# Machine-learning estimates for real and hypothetical materials (not simulated directly)

With ML-HSE06 + spin-orbit coupling, we obtain for Al0.125Ga0.875As0.5625Sb0.4375/Si0.78125Ge0.21875 on Si(001) (remark: this method failed a lab check) a valence band offset E_v(Al0.125Ga0.875As0.5625Sb0.4375) − E_v(Si0.78125Ge0.21875) of 0.77 eV. Calculations on amorphous (La0.4Sc0.4Lu0.2)2O3 with ML-r2SCAN+rVV10 (remark: a learned potential made the glass) yield a Young's modulus of elasticity of 103 GPa. Calculations on the CoSi2(111)/GaTe monolayer junction with ML-r2SCAN+rVV10 with HSE06 band edges (remark: this method failed a lab check) yield an E_c − E_F at the interface of 1.27 eV. Calculations on a (130)-oriented Hf2LaAlN surface (Cmcm) with ML-r2SCAN meta-GGA yield a vacuum work function of 3.36 eV. Calculations on Ti(0001) on top of TiSi(001) with ML-r2SCAN+rVV10 (remark: this method failed a lab check) yield an interfacial work of separation of 3.87 J/m². Calculations on Ca2CuSn3 (Fmmm) with ML-r2SCAN meta-GGA yield an ω_p of 2.20 eV. With ML-HSE06 hybrid DFT, we obtain for P incorporated on the O sublattice (P(O)) in hafnia (P21/c) (remark: further charges may be stable) a trap level E_t − E_v (0/−) of 3.25 eV. Calculations on LiGa(110) on a HoRh(110) substrate with ML-r2SCAN+rVV10 (remark: this method failed a lab check) yield an interfacial work of separation of 2.37 J/m².